According to ML-DFT (r2SCAN), a PbFCl-type NdSF(101) slab (from the bulk band edges) (remark: 4f levels left out) has an ionization potential of 6.29 eV.

According to ML-hybrid DFT (HSE06), Si3AsSeI2F10 (P21) has an estimated bandgap of 2.11 eV.

At the ML model of the study of adsorption in HSE06+D4 (starting from r2SCAN+rVV10's structures) level, a Hg4Cu11Si5Te20(001) slab (No. 121) shows a HSE06-D4 adsorption energy of CO of -0.60 eV.

According to ML-DFT (r2SCAN), Ga3TiSc3 (No. 12) has a bare plasma frequency ω_pl of 1.69 eV.

At the ML-r2SCAN+rVV10 level, Cs2SbBr5 (No. 107) shows an effective mass of electrons of 0.84 mₑ.

At the ML model of a learned potential level, non-crystalline LaSiTaON (18.9 at.% La, 13.5 at.% Si, 6.2 at.% Ta, 43 at.% O and 18.4 at.% N) shows a mass density (ρ) of 5.68 g/cm^3.

At the ML-DFT (r2SCAN) level, amorphous As95La5 oxynitride with 15% N (remark: a learned potential made the glass) shows an estimated electronic gap counting tail states of 2.69 eV.

According to an ML model of a learned potential, non-crystalline SiYTiON (30.8 at.% Si, 4.6 at.% Y, 2.7 at.% Ti, 38.4 at.% O and 23.6 at.% N) has a mass density (ρ) of 3.01 g/cm^3.

According to ML-r2SCAN+U on a learned potential's paths, Cl vacancy migration in KFe3Sn6Si6O30B3Cl (No. 160) (ion charge: -1, path: the easiest) has an E_m of 2.88 eV.

According to ML-r2SCAN+rVV10, ruthenium(III) iodide (No. 59) has an effective mass of electrons of 2.13 mₑ.

According to ML-DD-RSH-CAM, interstitial H (H_i) in WYN3 (No. 15) (remark: further charges may be stable) has a (+1/0) donor level above the valence band of 2.97 eV.

At the ML-DFT (r2SCAN) level, AlNi4Si3 (No. 146) shows an enthalpy of formation of -0.47 eV per atom.